# Surrogate-model predictions for possibly hypothetical materials

the AlP₀.₉₃₇₅As₀.₀₆₂₅/ZnTe₀.₀₆₂₅S₀.₉₃₇₅ heterojunction, pseudomorphic on GaP(001) was studied in ML-HSE06+SOC (remark: this method failed a lab check), where its hole barrier from the first layer into the second equals 0.2 eV.
In0.25Al0.75As/Si on In0.1875Al0.8125P(110) was studied in ML-HSE06+SOC (remark: this method failed a lab check), where its hole barrier from the first layer into the second equals 0.0 eV.